compound & symmetry & functional & bulk modulus [GPa] \\
\hline
AlTaGe & P4/nmm, No. 129 & ML-DFT (r2SCAN) & 149 \\